Formula; Symmetry; Functional; Remark; Result
Mo (110)/Ni2B (101) interface; -; ML-r²SCAN+rVV10; this method failed a lab check; separation work 4.96 J m⁻²
Fe4 Si2 V1; P4_2/mnm, No. 136; ML-HSE06 hybrid DFT; -; estimated energy gap 0.00 eV
Cd1 Mg1 S1 Se1; R3m, No. 160; ML-r²SCAN and r²SCAN+rVV10; -; clamped-ion dielectric permittivity ε(∞) 4.93
bilayer CrAsS4; -; ML-r²SCAN+rVV10; this method failed a lab check; work of adhesion (Wad) 0.263 J m⁻²
LaCoNi; Imma; ML-r2SCAN meta-GGA; -; plasma energy ħω_p 2.70 eV
Au4 Sc1 Y1; P4/mmm, No. 123; ML-r2SCAN meta-GGA; -; plasma energy ħω_p 4.41 eV
melt-quenched amorphous 66.7MgO·27.3Al2O3·6Ta2O5; -; ML-r²SCAN+rVV10; a learned potential made the glass; elastic modulus 134 GPa
LiH2PO3; Pna21; ML-HSE06 hybrid DFT; -; estimated energy gap 8.27 eV
hexagonal NbN (10-10) grown on TeO2 (101); -; ML-r²SCAN+rVV10; this method failed a lab check; ideal work of separation (W_sep) 0.56 J m⁻²
Na5 O4 Te1; C2/m, No. 12; ML-r2SCAN meta-GGA; -; plasma energy ħω_p 1.45 eV
Nb2GaC (0001) grown on Cs2ZrCl6 (110); -; ML-r²SCAN+rVV10; this method failed a lab check; ideal work of separation (W_sep) 0.84 J m⁻²
melt-quenched amorphous 74.5Al2O3·14.5SiO2·7.3Na2O·3.6ZnO; -; ML-r²SCAN+rVV10; a learned potential made the glass; material density 3.03 g/cm³
RbGaF4; P4/mmm; ML-r2SCAN meta-GGA; -; effective mass of electrons 0.57 m₀
Eu1 F4 Na1; P4/nbm, No. 125; ML-r2SCAN meta-GGA; -; shear modulus of elasticity 36.2 GPa
Ga1 Os1 Pt1; P6_3/mmc, No. 194; ML-r2SCAN meta-GGA; -; bulk modulus K 253 GPa
crystalline ZrCa deposited on amorphous Al2O3, interfacial oxygen 7 nm⁻²; -; ML-r2SCAN meta-GGA; a learned potential made the glass; unrelaxed work of separation 2.52 J m⁻²